| Formula | Theory | Remark | φBn [eV] |
|---|---|---|---|
| NbSi2(10-10) on top of GaSb(100) | ML-r2SCAN+rVV10 with HSE06 band edges | this method failed a lab check | 0.58 |
| HfB12(110) on top of B4C(010) | ML-r2SCAN+rVV10 with HSE06 band edges | this method failed a lab check | 2.27 |
| Ta4AlC3(0001) on top of cubic ZrO2(111) | ML-r2SCAN+rVV10 with HSE06 band edges | this method failed a lab check | 0.95 |
| Pt(100) on top of NdAlO3(11-20), fit 3 | ML-r2SCAN+rVV10 with HSE06 band edges | this method failed a lab check; 4f levels left out | 2.63 |
| Hf2Te(100) on top of HfS2(0001) | ML-r2SCAN+rVV10 with HSE06 band edges | this method failed a lab check | 0.24 |
| R-3m PtTe(0001) on Fd-3m Ge(111), fit 2 | ML-r2SCAN+rVV10 with HSE06 band edges | this method failed a lab check | 0.57 |
| Im-3m Nb(100) on P4/nmm BaHBr(001) | ML-r2SCAN+rVV10 with HSE06 band edges | this method failed a lab check | 0.85 |
| I4/mmm WSi2(110) on R-3c NdAlO3(10-11) | ML-r2SCAN+rVV10 with HSE06 band edges | this method failed a lab check; 4f levels left out | 1.62 |